ML estimates (not first-principles results):

Within ML-r2SCAN+U, Ta3CrMo7O25 [Pnnm] is found to have an E(VB) − E(VB−1) in the spin channel of the valence-band maximum of 0.008 eV.

Within ML-r2SCAN meta-GGA, NaGdZn2F8 [P21/c] is found to have an E(VB) − E(VB−1) in the spin channel of the valence-band maximum of 0.005 eV.

Within ML-r2SCAN+U, Ba3NiSb2O9 [P63mc] is found to have an E(VB) − E(VB−1) in the spin channel of the valence-band maximum of 0.001 eV.

Ca2La2CuTi3O12 [P4/mmm] was studied in ML-r2SCAN meta-GGA, where its E(VB) − E(VB−1) in the spin channel of the valence-band maximum equals 0.754 eV.

Within ML-r2SCAN+U, RhMoO4 [P-3] is found to have an E(VB) − E(VB−1) in the spin channel of the valence-band maximum of 0.094 eV.

Within ML-r2SCAN+rVV10, Rb3Bi3NpTe8 [R-3m] is found to have an E(VB) − E(VB−1) in the spin channel of the valence-band maximum of 0.014 eV.

Within ML-r2SCAN meta-GGA, Cu3W2O9 [Pnma] is found to have an E(VB) − E(VB−1) in the spin channel of the valence-band maximum of 0.000 eV.

Within ML-r2SCAN meta-GGA, K2NaGdF6 [I4/m] is found to have an E(VB) − E(VB−1) in the spin channel of the valence-band maximum of 0.000 eV.

Within ML-r2SCAN+U, B2UCl6 [P21/c] is found to have an E(VB) − E(VB−1) in the spin channel of the valence-band maximum of 0.001 eV.

Rb2Cu2PaTe4 [P-1] was studied in ML-r2SCAN+rVV10, where its E(VB) − E(VB−1) in the spin channel of the valence-band maximum equals 0.230 eV.

Within ML-r2SCAN+rVV10, Rb4AgCuTiF12 [I41md] is found to have an E(VB) − E(VB−1) in the spin channel of the valence-band maximum of 0.218 eV.